AgZnZr2F11 (C2/m); ML-HSE06; high-frequency dielectric constant 2.2
YGaN$_{2}$ (R$\bar{3}$m, rhombohedral); ML-HSE06; high-frequency dielectric constant 6.7
NaLiTa$_{2}$S$_{4}$ (P$\bar{3}$m1, trigonal); ML-HSE06; high-frequency dielectric constant 10
LaMoO$_{4}$ (P4/nbm, tetragonal); ML-r²SCAN+U and HSE06; high-frequency dielectric constant 4.5
Si$_{5}$O$_{4}$Se$_{6}$ (P4$_{2}$/m, tetragonal); ML-HSE06; high-frequency dielectric constant 3.4
BaCa$_{3}$Mg$_{4}$O$_{8}$ (P1, triclinic); ML-r2SCAN; high-frequency dielectric constant 3.4
Na$_{8}$Ga$_{7}$BO$_{16}$ (C2/m, monoclinic); ML-r2SCAN; electronic part of the relative permittivity at the r²SCAN level 3.1
H2C5O2F2 (R3m); ML-r2SCAN; electronic part of the relative permittivity at the r²SCAN level 2.5
scandium(III) hydroxide (P2$_{1}$2$_{1}$2$_{1}$, orthorhombic); ML-HSE06; high-frequency dielectric constant 3.0
YAlGaBO6 (P-1); ML-HSE06, on the structure from r²SCAN+U; high-frequency dielectric constant 3.4
Y4Al6O15 (C2/c); ML-HSE06; high-frequency dielectric constant 3.1
Ra2CaCdO4 (P-1); ML-r²SCANh; high-frequency dielectric constant 3.9